Learned estimates of DFT results for real and hypothetical materials (not calculations):

formula & space group & theory & static ε_r \\
\hline
Ca6O8Zr & Fm-3m & ML-PBEsol+U & 13.6 \\
SrV3O9 & C2221 & ML-r2SCAN+U and HSE06 & 9.4 \\
O5Pb3Pt & P21 & ML-r²SCAN & 22.1 \\
Pd2ZrF8 & Pnma & ML-r²SCAN & 7.0 \\
As2BiKS6Se2 & Pmm2 & ML-r²SCAN & 13.3 \\
Lu3ScMo2N8 & P6322 & ML-r2SCANh & 22.3 \\
Zn3O2Se & P1 & ML-r2SCANh & 10.0 \\
AsP3Si2Zn2 & C2 & ML-r2SCANh & 10.9 \\
At3B8Ba4Ga2NaO18 & P42nm & ML-r²SCAN & 8.6 \\
GaMg2O14Sb4V & P-1 & ML-r2SCAN+U and HSE06 & 16.5 \\
AgAs2YZn & P3m1 & ML-r²SCAN & 28.6 \\
KCr3O8 & C2/m & ML-r2SCAN+U, with HSE06's ε∞ & 7.4 \\
STe7Zn8 & P42/mbc & ML-r²SCAN & 10.7 \\
Li9NS3 & Pm-3m & ML-r²SCAN & 11.3 \\
KMnO2 & C2/m & ML-r2SCAN+U and HSE06 & 9.0 \\
BaO12Te4Y2 & P-1 & ML-r²SCAN & 15.4 \\